Machine-learning estimates, not calculations

At the surrogate r2SCAN+rVV10 level, a Sc<sub>2</sub>C(01-11)/ScNi<sub>2</sub>(111) junction shows a work of separation per unit area of 3.17 J m-2.